Surrogate-model predictions

Calculations on Fm-3m ThN(110) on R3c BiAlO3(11-20) with surrogate r2SCAN+rVV10 (remark: this method failed a lab check: work of separation) yield an interfacial work of separation of 3.77 J/m².
With surrogate r2SCAN+rVV10, we obtain for a film of Pt (111) [Fm-3m] on LaMg2 (111) [Fd-3m] an interfacial work of separation of 4.29 J/m².
Calculations on a film of FeGa3 (001) [P42/mnm] on ZnTe (100) [F-43m] with surrogate r2SCAN+rVV10 yield an interfacial work of separation of 1.34 J/m².
Calculations on a film of SiC (100) [F-43m] on P (010) [Cmce] with surrogate r2SCAN+rVV10 yield an interfacial work of separation of 2.47 J/m².
With surrogate r2SCAN+rVV10, we obtain for a film of TiAl (101) on BaSO4 (100) (remark: this method failed a lab check: a work of adhesion's change between two substrates) an interfacial work of separation of 0.85 J/m².
Calculations on a film of WSe2 (0001) [P63/mmc] on SnO2 (101) [P42/mnm] with surrogate r2SCAN+rVV10 yield an interfacial work of separation of 0.45 J/m².
Calculations on I4/mmm ZrAl3(001) on F-43m GaP(110) with surrogate r2SCAN+rVV10 (remark: this method failed a lab check: work of separation) yield an interfacial work of separation of 1.55 J/m².
Calculations on a film of W2C (010) [Pbcn] on VIr3 (111) [Pm-3m] with surrogate r2SCAN+rVV10 yield an interfacial work of separation of 5.47 J/m².
With surrogate r2SCAN+rVV10, we obtain for P63/mmc Hf(10-11) on Pnma NiSi(111) an interfacial work of separation of 5.08 J/m².
Calculations on P4/mmm NbIr(100) on P4/mmm Ba2Nb5O9(001) with surrogate r2SCAN+rVV10 yield an interfacial work of separation of 2.62 J/m².
Calculations on R-3 BaSnF6(10-10) on Fm-3m MgS(100) with surrogate r2SCAN+rVV10 yield an interfacial work of separation of 0.68 J/m².
With surrogate r2SCAN+rVV10, we obtain for a film of CaH2 (011) [Pnma] on CaZnF4 (101) [I41/a] an interfacial work of separation of 1.54 J/m².
Calculations on a film of Ta3B2 (100) [P4/mbm] on ZrPtGe (001) [Pnma] with surrogate r2SCAN+rVV10 yield an interfacial work of separation of 3.7 J/m².
With surrogate r2SCAN+rVV10, we obtain for a film of BaSnO3 (110) [Pm-3m] on AlInP2 (112) [P-4m2] [zincblende (110)] an interfacial work of separation of 1.77 J/m².
With surrogate r2SCAN+rVV10, we obtain for a film of MgPd (111) [Pm-3m] on AlSb (111)B [F-43m] (remark: this method failed a lab check: work of separation) an interfacial work of separation of 2.53 J/m².
Calculations on Fm-3m HfB12(100) on Pm-3m AuZn(110) with surrogate r2SCAN+rVV10 yield an interfacial work of separation of 2.2 J/m².
Calculations on a film of YPd3 (110) [Pm-3m] on GeO2 (10-10) [P3121] with surrogate r2SCAN+rVV10 (remark: this method failed a lab check: work of separation) yield an interfacial work of separation of 3.29 J/m².
Calculations on a film of NbAu2 (10-10) [P6/mmm] on NbC (100) [Fm-3m] with surrogate r2SCAN+rVV10 yield an interfacial work of separation of 3.5 J/m².
With surrogate r2SCAN+rVV10, we obtain for a film of YP (100) [Fm-3m] on CdP2 (100) [Pna21] (remark: this method failed a lab check: work of separation) an interfacial work of separation of 0.66 J/m².
Calculations on P63/mmc MoSe2(0001) on Pnma SrZnO2(100) with surrogate r2SCAN+rVV10 yield an interfacial work of separation of 0.37 J/m².
Calculations on Pm-3n Mo3Si(110) on F-43m InAs(110) with surrogate r2SCAN+rVV10 (remark: this method failed a lab check: work of separation) yield an interfacial work of separation of 3.05 J/m².
Calculations on a film of ZrPtGe (100) [Pnma] on Pt (100) [Fm-3m] with surrogate r2SCAN+rVV10 yield an interfacial work of separation of 5.43 J/m².
Calculations on a film of Co (100) [Fm-3m] on InF3 (11-20) [R-3c] with surrogate r2SCAN+rVV10 (remark: this method failed a lab check: work of separation) yield an interfacial work of separation of 1.29 J/m².
With surrogate r2SCAN+rVV10, we obtain for I4/mcm TiSb2(101) on F-43m CdTe(110) (remark: this method failed a lab check: work of separation) an interfacial work of separation of 0.7 J/m².
Calculations on a film of Ru7B3 (11-20) [P63mc] on ZrW2 (111) [Fd-3m] with surrogate r2SCAN+rVV10 yield an interfacial work of separation of 5.93 J/m².
With surrogate r2SCAN+rVV10, we obtain for a film of BaHCl (101) [P4/nmm] on Ca3Ti2O7 (100) [Cmc21] an interfacial work of separation of 0.5 J/m².
With surrogate r2SCAN+rVV10, we obtain for a film of ErMg (111) [Pm-3m] on CoSn2 (110) [I4/mcm] an interfacial work of separation of 3.17 J/m².
With surrogate r2SCAN+rVV10, we obtain for a film of La2GeI2 (0001) [R-3m] on La2O3 (01-11) [P-3m1] an interfacial work of separation of 0.32 J/m².
With surrogate r2SCAN+rVV10, we obtain for a film of TaTe4 (100) [P4/mcc] on Pt3Si (11-1) [C2/m] an interfacial work of separation of 1.3 J/m².
Calculations on a film of Pa (110) [I4/mmm] on W5Si3 (101) [I4/mcm] with surrogate r2SCAN+rVV10 yield an interfacial work of separation of 4.22 J/m².
Calculations on a film of LaCuOS (102) [P4/nmm] on SnO (001) [P4/nmm] with surrogate r2SCAN+rVV10 yield an interfacial work of separation of 0.56 J/m².
With surrogate r2SCAN+rVV10, we obtain for a film of CaTi2O4 (001) [Cmcm] on FeSi (100) [P213] (remark: this method failed a lab check: work of separation) an interfacial work of separation of 2.2 J/m².